A fitted model's guesses:

- melt-quenched amorphous Ga$_{37}$Sn$_{13}$Te$_{50}$ (at.%): ML-r2SCAN with HSE06's shift (remark: a learned potential made the glass; this method failed a lab check) estimated optical gap E$_{opt}$ from Tauc extrapolation 0.78 eV
- H dissolved in Mo at 400 K: ML-r2SCAN Gibbs energy of GB segregation -0.94 eV
- SrAcAl3O7 in Cmm2: ML-HSE06 estimated band gap 5.86 eV
- Pd, Cr in dilute solid solution: ML-r2SCAN E$_{sol}$ relative to the pure solute element -0.69 eV
- SrIr$_{4}$Zn$_{8}$ in I4/mmm, tetragonal, neutral $\mathrm{V_{Zn}}$, Zn-rich conditions: ML-r2SCAN formation enthalpy 1.32 eV
- Sr2Mn18Cr27Ge15 in R-3: ML-r2SCAN shear modulus G 62 GPa
- Pmn2$_{1}$ Te$_{2}$SO$_{7}$(010) contacted by Im$\bar{3}$m Nb(110): ML-r2SCAN+rVV10 with HSE06 band edges (remark: this method failed a lab check) n-SBH 2.34 eV
- LiVFeGe in F-43m: ML-r2SCAN formation enthalpy -0.13 eV/atom
- Nd$_{3}$ScO$_{6}$ in Pbcn, orthorhombic: ML-r2SCAN bulk elastic modulus 140 GPa
- FeSnSe in Cmcm: ML-r2SCAN+rVV10 free-carrier plasma frequency 2.84 eV
- NaVO$_{3}$ in R$\bar{3}$c, rhombohedral, (11$\bar{2}$6) surface plane: ML-r2SCAN specific surface energy 0.47 J/m²
- a-SiO$_{2}$/(Ce,Nb)O$_{x}$/a-HfO$_{2}$ (Ce:Nb = 50:50 in the interlayer): ML-r2SCAN (remark: a learned potential made the glass; this method failed a lab check; the HfO2 is largely crystalline) ΔVt -0.437 V
- LuZrO$_{3}$ in Pnma, orthorhombic: ML-HSE06 high-frequency dielectric constant ε$_{∞}$ 5.52
- CaAu$_{2}$O$_{2}$ in I4$_{1}$/amd, tetragonal: ML-HSE06 high-frequency dielectric constant ε$_{∞}$ 6.11
- NaScBr4 in P2/c, (110) surface: ML-r2SCAN specific surface energy 0.14 J/m²
- BaV$_{3}$O$_{4}$ in Pm$\bar{3}$m, cubic, (211) surface plane: ML-r2SCAN specific surface energy 1.06 J/m²
- Ca8Al in I4/mmm, (301) surface: ML-r2SCAN specific surface energy 0.53 J/m²
- CeNb$_{7}$Te$_{19}$ in P$\bar{6}$c2, hexagonal: ML-r2SCAN α$_{V}$/3 at 300 K 13.3 10⁻⁶/K
- 1L-WSSe (Se side down) on a Sn(101) electrode: ML-r2SCAN+rVV10 unrelaxed work of separation W$_{sep}$ 0.36 J/m²
- Rh$_{3}$Ir$_{2}$Cu in P4/mmm, tetragonal: ML-r2SCAN estimated band gap 0.00 eV
- Sb$_{2}$O$_{3}$ in R$\bar{3}$c, rhombohedral: ML-HSE06 (remark: without LO-TO splitting) top zone-centre optical mode 712 cm⁻¹
- Pnnm FeP$_{2}$(010) contacted by P4$_{1}$2$_{1}$2 Ti$_{5}$Si$_{4}$(101): ML-r2SCAN+rVV10 with HSE06 band edges (remark: this method failed a lab check) n-SBH 0.28 eV
- Ga$_{24}$TiGe$_{5}$O$_{48}$ in P2/m, monoclinic: ML-GW (G₀W₀@r2SCAN) estimated band gap 4.85 eV
- 1L-PdS$_{2}$ on a NbN(100) electrode: ML-r2SCAN+rVV10 unrelaxed work of separation W$_{sep}$ 2.51 J/m²